orthorhombic Sr2BiVO6 [Cmc21] by ML-DFT (r2SCAN) → hydrostatic d coefficient magnitude 1.78 pC/N
hexagonal Y3Sc6AlV3Ga2S21 [P63] by ML-r2SCAN and HSE06 → hydrostatic d coefficient magnitude 2.59 pC/N
LaYCd4H2O8 [P21] by ML-DFT (r2SCAN) → hydrostatic d coefficient magnitude 2.76 pC/N
tetragonal MgCd4Se5 [I-4] by ML-r2SCAN+rVV10 and r2SCAN → hydrostatic d coefficient magnitude 0.00 pC/N